Learned estimates of DFT results

compound, space group, system, method, remark, result
triclinic Lu4B3C4, P-1, -, ML-r²SCAN, -, plasma frequency ω_p 3.27 eV
amorphous InTe (atomic ratio In:Te = 6:94), -, -, ML-r2SCAN+rVV10, a learned potential made the glass, mass density 5.79 g/cc
monoclinic PbNi7Al16O32, Cm, -, ML-r2SCAN+U, -, m_h* 8.4 m0
tetragonal Ga2SiTe, I-42d, "Si self-interstitial (Si_{i}), at the allowed chemical potentials that minimize its formation energy", ML-r2SCAN with HSE06 band edges, further charges may be stable, defect formation energy with E_F halfway between the VBM and CBM 3.14 eV
hexagonal dicobalt silicide, P6_3/mmc, -, ML-r²SCAN, -, mean linear CTE at 300 K 11.5 10⁻⁶/K
orthorhombic ScPd3Ga2 (001) surface, Cmmm, -, ML-r²SCAN, -, work function Φ 4.46 eV
Sr2Si, Fm-3m, -, ML-HSE, -, electronic dielectric constant 9.5
Ta2NbPt21, P-6m2, -, ML-r²SCAN, -, resistivity ρ at 300 K 37.2 micro-ohm cm
amorphous B89As11 oxide, -, -, ML-r²SCAN, a learned potential made the glass, static dielectric constant 3.91
Rb4Ba2Li2Cl5F5, Amm2, -, ML-r2SCAN+rVV10, -, m_h* 5.5 m0
orthorhombic CrMnP2, C222, -, ML-r²SCAN, -, G 81 GPa
hexagonal vanadium(II) selenide (21-30) surface, P6_3/mmc, from the bulk band edges, ML-r²SCAN, -, ionization potential (IP) 4.83 eV
amorphous InAsSe (atomic ratio In:As:Se = 11:13:76), -, -, ML-r2SCAN+rVV10, a learned potential made the glass, formation energy -0.12 eV per atom
Hf(0001) on LaInO3(001) (orthorhombic perovskite structure), -, -, ML-r2SCAN+rVV10, this method failed a lab check, work of separation W_sep 3.69 J/m^2
ScNi2Ga/Si(001), -, -, ML-r2SCAN with HSE06 band edges, this method failed a lab check, electron barrier height 0.23 eV
cubic Hf31Ga, Fm-3m, -, ML-r²SCAN, -, estimated band gap E_g 0.00 eV
amorphous Ge16.6Ta11.8Al3.5O68.1, -, -, ML-r2SCAN+rVV10, a learned potential made the glass, mass density 5.25 g/cc
a-SiO1.71N0.19/Ge7Sn stack, -, -, ML-r2SCAN with hybrid band edges, a learned potential made the glass; this method failed a lab check, conduction band lineup (Si1O1.71N0.19 measured from Ge7Sn) 4.42 eV
orthorhombic LaAl2In, Pmma, -, ML-r²SCAN, -, estimated band gap E_g 0.00 eV
LaMg2(111)/MgPSe3(0001), -, -, ML-r2SCAN+rVV10, this method failed a lab check, work of separation W_sep 2.46 J/m^2
orthorhombic LiCa2Fe3H9, Cmc2_1, -, ML-GGA-PBEsol, -, estimated band gap E_g 0.00 eV
Zn0.6875Mg0.3125S0.1875Se0.8125/Al0.5625Ga0.4375As0.8125P0.1875 heterostructure on InP(001), -, -, ML-HSE06+SOC, this method failed a lab check, valence band lineup (Zn0.6875Mg0.3125S0.1875Se0.8125 measured from Al0.5625Ga0.4375As0.8125P0.1875) -0.98 eV
orthorhombic YCuZrS4, Imma, "copper–zirconium anti-site defect pair, charge: 0", ML-r²SCAN, -, site-exchange energy for two neighboring atoms 1.60 eV
triclinic CsCaAs3O9, P1, -, ML-r²SCAN, without LO-TO splitting, ω_max(Γ) 965 cm-1